Estimates from a network trained on simulations for known or invented materials (not simulated directly):

In$_2$CoTe$_4$ (space group Cm) was studied in ML-r2SCAN+rVV10, where its electron effective mass m* equals 1.23 mₑ. Within ML-DFT (r2SCAN), ordered Si$_{0.4}$Ge$_{0.6}$C (space group P6$_3$) is found to have an electron effective mass m* of 0.40 mₑ. Fr$_2$GeF$_6$ (space group Fm$\bar{3}$m) was studied in ML-DFT (r2SCAN), where its electron effective mass m* equals 0.51 mₑ. Rb$_2$H$_2$Te (space group C2/c) was studied in ML-r2SCAN+rVV10, where its electron effective mass m* equals 0.60 mₑ. SnK$_2$F$_4$ (space group Cc) was studied in ML-r2SCAN+rVV10, where its electron effective mass m* equals 1.35 mₑ. Within ML-DFT (r2SCAN), Sr3B7O13F (space group R3c) is found to have an electron effective mass m* of 0.62 mₑ. TmLuH6O6 (space group Im-3) was studied in ML-DFT (r2SCAN), where its electron effective mass m* equals 0.49 mₑ. C$_{16}$H$_6$AuLiF$_{10}$N$_2$ (space group P1) was studied in ML-r2SCAN+rVV10, where its electron effective mass m* equals 4.4 mₑ.